A fitted model's guesses (not simulated directly)

Mg2C [Fm-3m], interstitial H by an ML model of the study of a defect (r2SCAN, against HSE06's band edges) (remark: further charges may be stable) => defect formation energy at mid-gap under the most favorable growth conditions 0.70 eV
monolayer ZrNCl on TaN(110) by ML-r2SCAN+rVV10 => energy per unit area to separate the interface into unrelaxed slabs 1.57 J/m2
(051) WMn2B4 surface [Imm2, #44] by ML-r2SCAN meta-GGA => work function φ 4.51 eV
beta-sodium borohydride [P4_2/nmc, #137], native boron interstitial by ML-HSE06 hybrid DFT (remark: further charges may be stable) => donor level (0/1+) above E_v 5.16 eV
Sn0.82Ga0.13Zn0.05Ox glass by ML-r2SCAN+rVV10 (remark: a learned potential made the glass) => density 6.43 g/cm^3
beta-potassium sulfate by ML-HSE06 hybrid DFT (remark: without LO-TO splitting) => maximum zone-center phonon frequency (no LO-TO splitting) 1188 cm^-1
Ba3Sr2CeNpSe6S9 [C2/c] by ML-r2SCAN+rVV10 => electron effective mass 15.6 mₑ
Mg2ZnTe3 [Imm2, #44] by ML-r2SCAN meta-GGA => predicted band gap 2.51 eV
Cs3P2RuO6 [P-62c, #190] by ML-r2SCAN+rVV10 => predicted band gap 0.53 eV
YRhPt2Si2 [P-3m1, #164] by ML-r2SCAN meta-GGA => predicted band gap 0.00 eV
Pu2PON [Cmmm], (201) surface by ML-r2SCAN meta-GGA => E_surf 1.00 J/m2
Cu(001) on Ga2O3(01−12) (corundum structure) by ML-r2SCAN+rVV10 with HSE06 band edges => electron Schottky barrier 1.34 eV
K2Ni3Te4 [Fddd], (001) surface, from the bulk band edges by ML-r2SCAN meta-GGA => valence band maximum below the vacuum level 3.23 eV
lithium indium molybdate [P2_1/c, #14] by ML-r2SCAN meta-GGA => electron effective mass 5.2 mₑ
polar orthorhombic zirconia, hydrogen in an interstitial position by an ML model of the study of a defect (r2SCAN, against HSE06's band edges) (remark: further charges may be stable) => defect formation energy at mid-gap under the most favorable growth conditions 0.99 eV
hexagonal CdS(10-10) deposited on orthorhombic In4Te3(010) by ML-r2SCAN+rVV10 with HSE06 band edges => valence band offset (film relative to the substrate) -1.72 eV
Na2MnSe2 [I4/mmm, #139] by ML-r2SCAN+rVV10 => predicted band gap 2.17 eV
CuInAl4Se8 [P-42m] by ML-r2SCAN meta-GGA => E_form -0.86 eV atom⁻¹
AlAs0.375Sb0.625/In0.0625Ga0.9375As0.4375Sb0.5625 on InP(110) by ML-HSE06+SOC (remark: this method failed a lab check) => valence band offset (first layer relative to the second layer) -0.38 eV
PtTe/single-layer ZrSe2 contact by ML-r2SCAN+rVV10 => energy per unit area to separate the interface into unrelaxed slabs 0.30 J/m2
apatite-type strontium fluorovanadate by ML-r2SCAN meta-GGA => static k value 9.9
Ag(100)/single-layer Bi2Se3 contact by ML-r2SCAN+rVV10 with HSE06 band edges (remark: this method failed a lab check) => electron Schottky barrier -0.89 eV
Pt2Sn3 on c-BN(110) by ML-r2SCAN meta-GGA => interface energy per unit area 3.65 J/m2
K2Cd(PO4)F [Pnma, #62] by ML-r2SCAN meta-GGA => shear elastic modulus 24.0 GPa